Estimated by a model fitted to DFT

Hf(10-10) (P6_3/mmc) with a Pd2B(101) (Pnnm) overlayer | estimated r²SCAN+rVV10 | work of separation 4.6 J/m²
ZnIn2Te4(100) (I-4) with a MgGeAs2(001) (I-42d) overlayer | estimated r²SCAN+rVV10 | work of separation 1.2 J/m²
Al2O3(01-12) (R-3c) with a Ta2GaC(0001) (P6_3/mmc) overlayer | estimated r²SCAN+rVV10 (remark: this method failed a lab check: work of separation) | work of separation 2.3 J/m²
MgPdF6(0001) (R-3) with an Al(111) (Fm-3m) overlayer | estimated r²SCAN+rVV10 (remark: this method failed a lab check: work of separation) | work of separation 4.6 J/m²
Sr(001)/RuO2(110) | estimated r²SCAN+rVV10 (remark: this method has passed no lab check, and failed one on pairs that react) | work of separation 3.2 J/m²
Ti2O3(0001) (R-3c) with a RuAl(111) (Pm-3m) overlayer | estimated r²SCAN+rVV10 | work of separation 3.2 J/m²
RuAl(110)/HfGeO4(001) | estimated r²SCAN+rVV10 (remark: this method failed a lab check: a work of adhesion's change between two substrates) | work of separation 1.6 J/m²
SrSe(100) (Fm-3m) with a NaBr(100) (Fm-3m) overlayer | estimated r²SCAN+rVV10 | work of separation 0.2 J/m²
HfC(100) (Fm-3m) with a Co2MnSn(100) (Fm-3m) overlayer | estimated r²SCAN+rVV10 | work of separation 3.5 J/m²
CuInSe2(101) (I-42d) with a ThTe(100) (Pm-3m) overlayer | estimated r²SCAN+rVV10 (remark: this method failed a lab check: work of separation) | work of separation 3 J/m²
PtSe2(0001) (P-3m1) with a Ti(10-10) (P6_3/mmc) overlayer | estimated r²SCAN+rVV10 | work of separation 2.9 J/m²
I4/mmm In(110) on I4/mcm CuAl2(101) | estimated r²SCAN+rVV10 | work of separation 1.5 J/m²